Formula  Symmetry  Functional  Predicted Eg^dir (with SOC) [eV]
C21H21ClO3Ba  R3, rhombohedral  ML-HSE06  4.74
Cs4Rb2TeC  P-6m2, hexagonal  ML-HSE06  1.08
AlPaGe2O8  Pmn2_1, orthorhombic  ML-HSE06  4.11
Ge2ON2  Pnma, orthorhombic  ML-GW (G₀W₀@r2SCAN)  4.95
AgPS3  C2/m, monoclinic  ML-HSE06  2.58
Cu2CdGeSeS3  Cm, monoclinic  ML-r2SCAN  0.59
CdOI  C2/m, monoclinic  ML-HSE06  2.13
Na3Np2B3H18  F-43m, cubic  ML-HSE06  3.14
Fr2TcBr4Cl2  C2/m, monoclinic  ML-HSE06  2.80
HfSn2CF14  P-1, triclinic  ML-r2SCAN+rVV10  4.50
Na3LiZrTiO6  C2/m  ML-HSE06  5.03
ZrIrSi  F-43m, cubic  ML-r2SCAN  0.56
K2Cd6Te7  P4_2nm, tetragonal  ML-HSE06  1.42
NbReH2O6  P2_1, monoclinic  ML-r2SCAN  0.96
AgNbTeO6  P-31c  ML-HSE06  2.00
TiRuAl2  F-43m, cubic  ML-HSE06  1.28
CsRbSnS3  C2/m  ML-r2SCAN+rVV10  2.79
K2TlScBr6  R3, rhombohedral  ML-r2SCAN+rVV10  3.17
ZnLa2F8  C2/m, monoclinic  ML-r2SCAN  6.69
Tl2Ti(BO3)2  R-3m, rhombohedral  ML-r2SCAN+rVV10  2.68
Ac3LaAs2H4I2  P-1  ML-r2SCAN  1.78
Li2TeI2Br4  I4/m, tetragonal  ML-r2SCAN+rVV10  1.95
Mg2BN2Br  C2/c  ML-HSE06  4.57
NaInSe2  I-42d  ML-r2SCAN+rVV10  1.80